Machine-learning estimates, not calculations

crystal & theory & remark & ideal work of separation [J/m2] \\
\hline
RuAl(100) (Pm-3m)/Ta$_{2}$C(10-10) (P-3m1) & ML-predicted r²SCAN+rVV10 & - & 7.1 \\
Im-3m Ta(100) on P-3m1 SnSe2(0001) & ML-predicted r²SCAN+rVV10 & this method failed a lab check: work of separation & 3.9 \\